Machine-learning estimates (not simulated directly):

According to an ML model of an optimally tuned hybrid with spin-orbit coupling, MgMnO₂ (space group #227) has a predicted energy gap of 4.59 eV. According to ML-HSE06, Cu₂US₂(PS₄)₂ (space group #12) has a predicted energy gap of 1.80 eV. According to ML-DD-r2SCANH with spin-orbit coupling, Ba7H12Cl2 (space group P-6) has a predicted energy gap of 5.35 eV. According to ML-HSE06, CaMg₃Sn₆I₈Br₁₂ (space group #166) has a predicted energy gap of 2.69 eV. According to ML-DD-r2SCANH with spin-orbit coupling, CsYMgS₃ (space group #63) has a predicted energy gap of 4.88 eV. At the ML-DD-r2SCANH with spin-orbit coupling level, Rb₂Y₃GaO₄N₂ (space group #194) shows a predicted energy gap of 4.16 eV. At the ML-DD-RSH-CAM with spin-orbit coupling level, glaserite-type K₃NaMo₂O₈ (space group #164) shows a predicted energy gap of 8.64 eV. According to ML-HSE06, ZnMn₄Ta₄Cr₄O₂₄ (space group #1) has a predicted energy gap of 2.17 eV. At the ML-HSE06 level, FrK₅Br₆ (space group #12) shows a predicted energy gap of 5.50 eV. According to ML-HSE06, SrMg₃B₈O₁₆ (space group #173) has a predicted energy gap of 7.88 eV. According to ML-HSE06, Ag₂Al₂SnS₆ (space group #12) has a predicted energy gap of 2.21 eV. At the ML-HSE06 level, CoScZrO5 (space group P21/c) shows a predicted energy gap of 3.56 eV. At the ML-GW (G0W0@r2SCAN) level, Li5Al2SbS8 (space group P-42m) shows a predicted energy gap of 3.51 eV. According to ML-DD-RSH-CAM with spin-orbit coupling, ZnGeSiO5 (space group Pcca) has a predicted energy gap of 7.25 eV. According to ML-HSE06, RbTlIn₂Br₈ (space group #10) has a predicted energy gap of 3.56 eV. According to ML-HSE06, FeO(SO₄) (space group #15) has a predicted energy gap of 1.36 eV.